Learned estimates of DFT results for known or invented materials (not simulated directly).

| Compound | Symmetry | Case | Theory | Remark | Distance of the deepest charge transition level from the closer band edge [eV] |
|---|---|---|---|---|---|
| B$_2$AsP | Pna2$_1$, #33 | H at an interstitial site | ML-r²SCAN, against HSE06's band edges | - | 0.7 |
| polar orthorhombic zirconia | - | Mg on the Zr site | ML-r²SCAN, against HSE06's band edges | - | 1.3 |
| NaNdS$_2$ | R-3m, #166 | P on the S site | ML-r²SCAN+rVV10, against HSE06's band edges | 4f levels left out | 1.3 |
| germanium disulfide | I-42d, #122 | P on the S site | ML-r²SCAN+rVV10, against HSE06's band edges | - | 1.7 |
| KLaZrO$_4$ | P-42$_1$m, #113 | Zr-on-K antisite defect | ML-r²SCAN, against HSE06's band edges | - | 1.3 |
| tin monosulfide | Pnma, #62 | P on the S site | ML-r²SCAN+rVV10, against HSE06's band edges | - | 0.19 |
| MgZnS2 | Pna21 | P on S's site | ML-r²SCAN, against HSE06's band edges | - | 1.6 |
| lutetium pyrosilicate | P4$_3$2$_1$2, #96 | Sb at an interstitial site | ML-r²SCAN, against HSE06's band edges | - | 3.0 |